# Surrogate-model predictions (not calculations)

Compound & Functional & Remark & W_sep [J/m²] \\
\hline
Zr (0001)/rutile-structured TiO₂ (110) interface & ML-r²SCAN+rVV10 & this method failed a lab check & 3.36 \\